Machine-learning estimates, not calculations

compound & space group & system & method & kinetic barrier to long-range diffusion [eV] \\
\hline
SiC & P63mc & Re migration by the vacancy mechanism, 4H, on Si's site, paired with a vacancy of Si, charge +3 & ML-r2SCAN & 5.24 \\